Approximate values from a learned model for possibly hypothetical materials:

[ML-r²SCAN] Fe2AuAg3 [Cmmm]: interband ε2 (3 eV) = 7.77
[ML-r²SCAN] Li6Cu3Si4Sn3 [P-6]: interband ε2 (3 eV) = 18.0
[ML-r²SCAN+rVV10] PdCa8N4 [R-3m]: interband ε2 (3 eV) = 5.90
[ML-r²SCAN] Pd2RuTa [P4/mmm]: interband ε2 (3 eV) = 28.0
[ML-r²SCAN] LaPt3InB [P6/mmm]: interband ε2 (3 eV) = 11.2
[ML-r²SCAN] InAlPd6 [Pmm2]: interband ε2 (3 eV) = 9.8
[ML-r²SCAN] Pt5SiAs [P4/mmm]: interband ε2 (3 eV) = 18.9
[ML-r²SCAN] Au3Ca [Cmmm]: interband ε2 (3 eV) = 5.88
[ML-r²SCAN] GaZn2Sr8N [Cmmm]: interband ε2 (3 eV) = 4.19
[ML-r²SCAN] HfCuAu4 [C2]: interband ε2 (3 eV) = 14.6
[ML-r²SCAN] IrFeMn4Si2 [P-6c2]: interband ε2 (3 eV) = 15.8
[ML-r²SCAN] Ca2Pd2Al [Immm]: interband ε2 (3 eV) = 5.73
[ML-r²SCAN+rVV10] Ti4N3 [P63mc]: interband ε2 (3 eV) = 9.3
[ML-r²SCAN] PdRhFe14 [Cmmm]: interband ε2 (3 eV) = 15.4
[ML-r²SCAN] Zr2Ga6P7Ru6 [P-6]: interband ε2 (3 eV) = 18.9
[ML-r²SCAN] In3RhY4 [Pmm2]: interband ε2 (3 eV) = 9.7
[ML-r²SCAN] Hf10Si7Ge [P63/mcm]: interband ε2 (3 eV) = 15.6
[ML-r²SCAN] Bi8As3Se4S [R-3m]: interband ε2 (3 eV) = 16.8
[ML-r²SCAN] Ca3ScZn2Cu2Ni4 [Pnma]: interband ε2 (3 eV) = 9.9
[ML-r²SCAN] Ni7Sc7CeP7C [I4/mmm]: interband ε2 (3 eV) = 12.0
[ML-r²SCAN] CoNb4Si [P-31m]: interband ε2 (3 eV) = 21.0
[ML-r²SCAN] In6MgSr [P4/mmm]: interband ε2 (3 eV) = 11.0
[ML-r²SCAN] Y3Cu4Sb4O2 [I4/mmm]: interband ε2 (3 eV) = 13.7
[ML-r²SCAN] Zr3Ir2 [P4/mmm]: interband ε2 (3 eV) = 12.9